Surrogate-model predictions (not calculations).

When Fe2GaRh2 intermetallic (#12) is calculated with ML-DFT (r2SCAN), the absorption of a small sphere in water (700 to 1350 nm) is 4.9 μm²/μm³.